ML estimates for materials that may not exist.

| crystal | symmetry | functional | estimated band gap Eg [eV] |
|---|---|---|---|
| C15H16Hf5O3 | P-1, #2 | ML-HSE | 2.75 |
| Ba2Ra3Li3Au3F22 | P312 | ML-HSE | 4.48 |
| CsRbScFeO4 | C2 | ML-HSE | 4.36 |
| BaIn2As2 | P21/m, #11 | ML-HSE | 0.64 |
| TlCrAsO6 | C2 | ML-HSE | 1.90 |
| Cr4SeS5 | P1, #1 | ML-DD-r²SCANH | 1.14 |
| PaPtS2Br10 | C2, #5 | ML-HSE | 1.76 |
| MnSiTe3 | P-31m, #162 | ML-HSE | 0.00 |
| WMoSn | Cm | ML-HSE | 0.00 |
| BaIn6O12 | C222, #21 | ML-HSE | 1.68 |
| La2CuYS5 | Ima2, #46 | ML-GW (G0W0 from r²SCAN) | 1.50 |
| MgAgInF6 | P42nm, #102 | ML-HSE | 3.82 |
| V8PdGe11O32 | C2/m, #12 | ML-HSE | 2.06 |
| Cs3KSn4P4 | P63mc, #186 | ML-GW (G0W0 from HSE06) | 1.50 |
| MgCd4O5 | I4/mmm | ML-HSE | 1.15 |
| Ca2SiS4 | Fddd, #70 | ML-HSE | 3.78 |
| BaLa2HgSe5 | I4/mcm, #140 | ML-GW (G0W0 from r²SCAN) | 1.84 |
| Cs3Rb9Ba4S8 | P4/mmm, #123 | ML-HSE | 0.00 |
| RbAgAs2Se6 | P-1, #2 | ML-HSE | 1.48 |
| V6WSe10S4 | R3 | ML-HSE | 0.66 |
| Rb3InS4 | Pbam | ML-HSE | 2.96 |
| Ga4C2SeS | P3m1, #156 | ML-HSE | 2.00 |
| Ca2Be2Cd5Te6Se3 | Pm, #6 | ML-HSE | 2.10 |
| Ag2HgSnTeS3 | Cm, #8 | ML-G0W0 with spin-orbit coupling | 0.58 |